Estimates, from a fitted model

Columns: ML-estimated formation energy [eV/atom]; ML-estimated total thermal conductivity [W/(cm K)]; ML-estimated bulk modulus [gigapascals]; ML-estimated volume per atom [Å³]
CsK₃FeO₇, -1.33, 0.0111, 29.9, 17.60
Sr₂BaP₂Se₈, -1.26, 0.0073, 32.9, 28.2
Ca₉Sc₂C₄Cl₈, -1.72, 0.0229, 49.1, 21.3
Ba₂O, -1.90, 0.054, 15.9, 41.3
Co(ClO₃)₂, -0.32, 0.0228, 23.1, 14.03
CaP₂, -0.87, 0.0290, 50, 20.9
Dy₂Se₃, -2.10, 0.0148, 71, 25.4
Li4Ni3Mo2Ru3F30, -2.39, 0.0141, 36.0, 12.26
Cs₂OsCl₆, -1.49, 0.0075, 12.3, 29.6
CaAl0.97Cr0.03SiO4F, -3.52, 0.052, 141, 10.75
CrH2O4 (Pnma), -1.32, 0.0263, 21.4, 11.36
Fe3Ga4Pt2, -0.39, 0.101, 151, 14.26
CBr, 0.10, 0.0270, 12.1, 21.3
MnF₄, -2.33, 0.0269, 19.3, 12.35
K₂EuAl₂F₁₀, -3.79, 0.0187, 52, 14.15
SiI, -0.26, 0.0220, 17.3, 32.6
F₂Si, -2.71, 0.0402, 10.8, 16.94
orthorhombic GdTe₂ (No. 64), -1.34, 0.150, 58, 29.4
NBr₃, 0.20, 0.0133, 8.0, 29.6
YRu2, -0.26, 0.138, 174, 17.71
Li₁₄Fe₄O₁₃, -2.05, 0.062, 82, 9.78
Cu₁₂P₄S₁₃, -0.32, 0.0098, 52, 17.63
CuP₀.₁₅As₀.₈₅O₅.₅H₄, -1.18, 0.0252, 42.6, 9.62
H₂SO₃, -1.04, 0.0204, 12.4, 11.19